Surrogate-model predictions

With ML-r2SCAN+rVV10, we obtain for ZnCr2O4(111) with a ScAlN2(100) [wurtzite (11-20)] overlayer a separation work of 2.31 J m-2. Calculations on Ni(111) on MgO(001) (rock salt structure) with ML-r2SCAN+rVV10 (remark: this method failed a lab check: a work of adhesion's change between two substrates) yield an ideal work of separation (W_sep) of 1.12 J m-2. Calculations on Th(100) with an InBi(001) overlayer with ML-r2SCAN+rVV10 yield a separation work of 1.59 J m-2. Calculations on Pmmn TaNi3(100) on Pnma SrCaGe(100) with ML-r2SCAN+rVV10 (remark: this method failed a lab check: work of separation) yield a separation work of 1.66 J m-2. Calculations on Pt6Si5(001) with a RuAl(111) overlayer with ML-r2SCAN+rVV10 yield a separation work of 5.84 J m-2. Calculations on MgF2(100) with a Ti8C5(01-12) overlayer with ML-r2SCAN+rVV10 (remark: this method failed a lab check: work of separation) yield a separation work of 0.94 J m-2. Calculations on P6/mmm TaB2(0001) on P63/m Ba4Ta2O9(0001) with ML-r2SCAN+rVV10 (remark: this method failed a lab check: work of separation) yield a separation work of 0.69 J m-2. Calculations on CoGe(100) with a Ti5Te4(110) overlayer with ML-r2SCAN+rVV10 yield a separation work of 1.35 J m-2. Calculations on P-3m1 Sb2Te(0001) on Pnma Ir2Si(010) with ML-r2SCAN+rVV10 yield a separation work of 1.61 J m-2. With ML-r2SCAN+rVV10, we obtain for Cr(100) with a Pd7Se2(10-1) overlayer a separation work of 3.4 J m-2. Calculations on Al4C3(0001) with a Ca4As2O(101) overlayer with ML-r2SCAN+rVV10 yield a separation work of 0.82 J m-2. With ML-r2SCAN+rVV10, we obtain for Cmcm TaB(001) on Pm-3m YAg(110) a separation work of 3.04 J m-2. Calculations on I-4 Zr3Te(110) on Fm-3m Pd(110) with ML-r2SCAN+rVV10 yield a separation work of 5.63 J m-2. With ML-r2SCAN+rVV10, we obtain for CuBS2(101) with a PaN(100) overlayer (remark: this method failed a lab check: work of separation) a separation work of 1.72 J m-2. With ML-r2SCAN+rVV10, we obtain for the Cu3Au(111)/TaC(001) interface (remark: this method has passed no lab check, and failed one on pairs that react) an ideal work of separation (W_sep) of 2.21 J m-2. Calculations on K2O(111) with a NbRh3(100) overlayer with ML-r2SCAN+rVV10 (remark: this method failed a lab check: work of separation) yield a separation work of 0.68 J m-2. With ML-r2SCAN+rVV10, we obtain for Ru7B3(10-10) with a LaZn5(11-21) overlayer a separation work of 3.74 J m-2. Calculations on MgPdF6(01-12) with a Co2Si(001) overlayer with ML-r2SCAN+rVV10 (remark: this method failed a lab check: work of separation) yield a separation work of 2.83 J m-2. Calculations on HoN(100) with a Pt2Si(101) overlayer with ML-r2SCAN+rVV10 (remark: this method failed a lab check: work of separation) yield a separation work of 1.83 J m-2. Calculations on La2Hf2O7(110) with a TaIr3(110) overlayer with ML-r2SCAN+rVV10 (remark: this method failed a lab check: work of separation) yield a separation work of 1.86 J m-2. Calculations on Fm-3m Al(111) on Pm-3m Sc3InN(110) with ML-r2SCAN+rVV10 yield a separation work of 1.81 J m-2. With ML-r2SCAN+rVV10, we obtain for ScSb(100) with a VB(010) overlayer a separation work of 3.65 J m-2. Calculations on NbRuSb(110) with a BeO(11-20) overlayer with ML-r2SCAN+rVV10 yield a separation work of 0.71 J m-2. Calculations on LaCu2(10-11) with an YPt3(100) overlayer with ML-r2SCAN+rVV10 yield a separation work of 3.72 J m-2. Calculations on the Ni(001)/TiSi(001) interface with ML-r2SCAN+rVV10 (remark: this method has passed no lab check, and failed one on pairs that react) yield an ideal work of separation (W_sep) of 4.15 J m-2. Calculations on Ta2AlC(0001) with a Co2MnGe(111) overlayer with ML-r2SCAN+rVV10 yield a separation work of 5.38 J m-2. Calculations on Ga(001) with a LaPt2(100) overlayer with ML-r2SCAN+rVV10 yield a separation work of 2.41 J m-2. Calculations on BaF2(110) with a ZnSe2(100) overlayer with ML-r2SCAN+rVV10 yield a separation work of 0.29 J m-2. Calculations on Li(111) with a Co2Al9(101) overlayer with ML-r2SCAN+rVV10 yield a separation work of 2.01 J m-2. Calculations on the Na(110)/HfSi2(101) interface with ML-r2SCAN+rVV10 (remark: this method has passed no lab check, and failed one on pairs that react) yield an ideal work of separation (W_sep) of 1.12 J m-2. Calculations on Nb3Pt(111) with a Cr(111) overlayer with ML-r2SCAN+rVV10 yield a separation work of 4.43 J m-2. Calculations on Au(111) with a TaIr3(111) overlayer with ML-r2SCAN+rVV10 yield a separation work of 3.23 J m-2.